ML-r²SCAN+U predicts that NiNaGa4 (P2/c, #13) has a mean linear CTE at 300 K of 20.8 ppm/K. ML-r²SCAN+rVV10 with HSE06 band edges predicts that Cr (110) on a MgCO3 (10−14) substrate has a Schottky barrier height for electrons of 2.33 eV. an ML model of a calculation of effective masses (r²SCAN on HSE06's structure, without spin-orbit coupling) predicts that YbTaO4 (Pnna) has a direction-averaged hole mass of 6.3 m_0. ML-DFT (r2SCAN) predicts that Cu2CdSiSe3S (Cm) (remark: without LO-TO splitting) has a highest phonon wavenumber at q = 0 (without LO–TO splitting) of 464 cm^-1. ML-r²SCAN+rVV10 gives SnO monolayer in contact with Au (110) a work of separation without relaxation of 1.25 J m-2. ML-r²SCAN+rVV10 gives Eu4Sb2S (I4/mmm, #139) a modulus of rigidity (G) of 27.0 GPa. ML-DFT (r2SCAN) gives Zn5Cu7 (Cmmm, #65) a plasma frequency ωp of 8.51 eV. ML-r²SCAN+rVV10 predicts that Fm-3m Li2Te (111) on P6_3mc GaN (10-10) (remark: this method failed a lab check) has an interfacial work of separation of 0.92 J m-2. ML-hybrid DFT (HSE06) predicts that the point defect V_P in CdP2 (P4_32_12, #96) (remark: further charges may be stable) has a charge-state transition level (+/0) referenced to the VBM of 0.94 eV. ML-hybrid DFT (HSE06) gives Ca2InAs2 (Cmc21) a predicted VBM–CBM gap of 0.00 eV. ML-r²SCAN+rVV10 gives RbPdSe4 (P2_12_12_1, #19) a modulus of rigidity (G) of 10.3 GPa. ML-r²SCAN+U predicts that Ti4W6O25 (I-4, #82) has a plasma frequency ωp of 1.24 eV.